Estimates for ideal, clean interfaces

Nb (110)/HfSiO4 (100) stack; surrogate r2SCAN+rVV10 (remark: this method failed a lab check: a work of adhesion's change between two substrates); reversible work per unit area to separate the interface into two free surfaces: 1.5 J/m2
orthorhombic HfSi (210) grown on tetragonal Nb3Si (100); surrogate r2SCAN+rVV10; work per unit area to separate the interface into two free surfaces: 3.7 J/m2
orthorhombic Pd2B (101) grown on rhombohedral BaTiO3 (11-20); surrogate r2SCAN+rVV10 (remark: this method failed a lab check: work of separation); work per unit area to separate the interface into two free surfaces: 1.1 J/m2
fcc Pt (111) grown on hexagonal GaN (10-10); surrogate r2SCAN+rVV10 (remark: this method failed a lab check: work of separation); work per unit area to separate the interface into two free surfaces: 2.5 J/m2